Machine-learning estimates, not calculations

## Pm$\bar{3}$m MgPd(111) on a Pm$\bar{3}$m TiIr$_{3}$(100) substrate
ML-estimated r2SCAN+rVV10 results
work of interfacial separation: 3.77 J m⁻²

## P3121 GeO2(01-11) on Fm-3m KI(110)
ML-estimated r2SCAN+rVV10 results
work of interfacial separation: 0.55 J m⁻²

## Fm$\bar{3}$m Al(110) on a P6/mmm LaCu$_{2}$(0001) substrate
ML-estimated r2SCAN+rVV10 results
work of interfacial separation: 2.68 J m⁻²

## P6$_{3}$/mmc TaS$_{2}$(0001) on an I4/mcm Mo$_{5}$Ge$_{3}$(101) substrate
ML-estimated r2SCAN+rVV10 results
work of interfacial separation: 1.81 J m⁻²

## P6$_{3}$mc MoN(10$\bar{1}$0) on an I4/mcm SrS$_{2}$(112) substrate
ML-estimated r2SCAN+rVV10 results
remark: this method failed a lab check: work of separation
work of interfacial separation: 1.2 J m⁻²

## Mo(110) deposited on ZrSi(111)
ML-estimated r2SCAN+rVV10 results
remark: this method has passed no lab check, and failed one on pairs that react
work of separation (WoS): 4.15 J m⁻²

## Pm$\bar{3}$m PrHg(110) on an I4/mmm La$_{2}$BiO$_{2}$(103) substrate
ML-estimated r2SCAN+rVV10 results
work of interfacial separation: 1.28 J m⁻²

## Pm$\bar{3}$m CsHgF$_{3}$(110) on a P$\bar{4}$m2 InGaP$_{2}$(100) [zincblende (110)] substrate
ML-estimated r2SCAN+rVV10 results
work of interfacial separation: 1.33 J m⁻²

## Fm-3m PaN(100) on P4132 Ta3Al2C(110)
ML-estimated r2SCAN+rVV10 results
work of interfacial separation: 2.5 J m⁻²

## Fm$\bar{3}$m Pd(100) on a P4$_{1}$2$_{1}$2 SiO$_{2}$(001) substrate
ML-estimated r2SCAN+rVV10 results
remark: this method failed a lab check: work of separation
work of interfacial separation: 1.64 J m⁻²

## P4/nmm BaHCl(001) on a Fdd2 Ba$_{3}$P$_{4}$(010) substrate
ML-estimated r2SCAN+rVV10 results
work of interfacial separation: 0.31 J m⁻²

## Fddd Ag$_{2}$SO$_{4}$(001) on a Fm$\bar{3}$m NaBr(100) substrate
ML-estimated r2SCAN+rVV10 results
work of interfacial separation: 0.54 J m⁻²

## Fm-3m Al(100) on Ibam Na3AgO2(001)
ML-estimated r2SCAN+rVV10 results
remark: this method failed a lab check: work of separation
work of interfacial separation: 0.47 J m⁻²

## P$\bar{6}$2m TaN(11$\bar{2}$0) on a Pm$\bar{3}$m TbMg(110) substrate
ML-estimated r2SCAN+rVV10 results
work of interfacial separation: 3.08 J m⁻²

## Fm$\bar{3}$m MgS(100) on a Pnma CaMnO$_{3}$(010) substrate
ML-estimated r2SCAN+rVV10 results
work of interfacial separation: 1.77 J m⁻²

## Fm$\bar{3}$m InTe(100) on a Fm$\bar{3}$m Au(100) substrate
ML-estimated r2SCAN+rVV10 results
work of interfacial separation: 1.36 J m⁻²

## C2/m Pt$_{3}$Si(10$\bar{1}$) on a Pnma Cr$_{3}$C$_{2}$(001) substrate
ML-estimated r2SCAN+rVV10 results
work of interfacial separation: 3.96 J m⁻²

## Pnma Ni$_{2}$Ge(001) on a F$\bar{4}$3m HoNiSb(110) substrate
ML-estimated r2SCAN+rVV10 results
remark: this method failed a lab check: work of separation
work of interfacial separation: 2.8 J m⁻²

## P63/mmc Ru(0001) on I4/mmm MoSi2(101)
ML-estimated r2SCAN+rVV10 results
work of interfacial separation: 4.53 J m⁻²

## Pm$\bar{3}$m TbZn(110) on an Im$\bar{3}$m Mo(110) substrate
ML-estimated r2SCAN+rVV10 results
work of interfacial separation: 3.47 J m⁻²

## R3m InSe(0001) on a R3c BaB$_{2}$O$_{4}$(11$\bar{2}$0) substrate
ML-estimated r2SCAN+rVV10 results
work of interfacial separation: 0.29 J m⁻²

## Pnnm Pd$_{2}$B(110) on a Pm$\bar{3}$m SrTiO$_{3}$(110) substrate
ML-estimated r2SCAN+rVV10 results
remark: this method failed a lab check: work of separation
work of interfacial separation: 1 J m⁻²

## Pm$\bar{3}$m HoRh(100) on an I4/mcm TiSb$_{2}$(110) substrate
ML-estimated r2SCAN+rVV10 results
work of interfacial separation: 3.16 J m⁻²

## P6/mmm BaAg$_{5}$(10$\bar{1}$0) on a Cmcm HfGe$_{2}$(001) substrate
ML-estimated r2SCAN+rVV10 results
work of interfacial separation: 1.6 J m⁻²